Estimates, from a fitted model

# ML-estimated Debye temperature [K]; ML-estimated volume per atom [Å³]; ML-estimated linear thermal expansivity [10⁻⁶/K]; ML-estimated T_m [kelvin]; ML-estimated formation enthalpy [eV/atom]
TaS0.86Te1.14 [P-3m1]: 170 23.3 11.1 1483 -0.76
Na3BSb2: 190 28.4 27.7 784 -0.23
Si17H22: 350 15.50 19.5 428 0.06
GeIn4Te7: 160 34.0 12.7 895 -0.36
TiZnSb2Pt2: 250 19.71 9.7 1335 -0.71
GdNiSb4: 240 24.1 13.0 1268 -0.54
tetragonal YbNi2Pd5 [I4/mmm, tetragonal]: 280 14.86 13.5 1566 -0.34
As0.89W0.11: 290 20.2 11.1 1062 -0.07
Ta11Co2O8: 330 13.04 7.1 2198 -1.6
La0.4Tb0.6Si2Pd2: 330 17.28 12.4 1853 -0.9
La2Rh3Sb4: 250 22.6 14.3 1644 -0.9
AlZnP2: 440 19.26 6.3 1676 -0.57
NaCeGaNi2Ge3: 290 18.23 17.0 1279 -0.53
TiV2Ta: 270 15.79 8.1 1850 -0.06
Dy0.3Yb0.7F3: 350 12.58 13.0 1495 -4.2
YNb6Ge6: 440 17.42 9.0 2054 -0.57
BaNi3C: 250 15.15 11.1 1384 -0.17
Co2Cr: 560 11.12 11.2 1622 0.05
Ga3Cu8Te6Pd2Pt6: 210 17.55 12.6 1163 -0.34
Sc2NbO2: 520 13.24 10.3 2115 -2.5
Cs2Zn3Se4 [Fddd]: 180 29.0 21.9 1288 -1.1
La2.97Dy0.03Ni1.89Sn7: 250 24.7 14.7 1368 -0.69
CaPtP: 290 19.54 12.9 1683 -1.2
Nd0.08Ca0.92Cu1.86P2: 350 16.10 15.4 1423 -0.70
Ca0.95Sr0.05C2: 320 16.57 15.3 1430 -0.15
Sr2Co3As2O2: 270 16.08 15.0 1519 -1.3
Ag0.64La0.36Pb3: 130 28.5 21.3 738 -0.17
Nb20.4Pt5.7Ge3.88Sb0.02: 350 16.96 7.9 2126 -0.44
TaS1.69Te0.31: 210 20.7 10.6 1580 -1.1
NaRh2: 310 16.43 13.5 1404 0.01
Sm2Hf2O7: 460 13.51 8.4 2625 -3.8
NbRuP: 450 14.06 7.6 2187 -0.9